Estimates for ideal, clean interfaces

MnO(100)/KLaTe2(01-12) interface by surrogate r2SCAN+rVV10 → separation work 0.4 J m⁻²
Sm2O2S(0001)/KCuO2(010) interface by surrogate r2SCAN+rVV10 → separation work 0.2 J m⁻²